Machine-learning estimates, not calculations

crystal  system  functional  remark  transition level above valence band (+1/0) [eV]
diamond  S atom occupying a C site next to Sr substituting for C  estimated HSE06  shallow levels aren't counted  1.72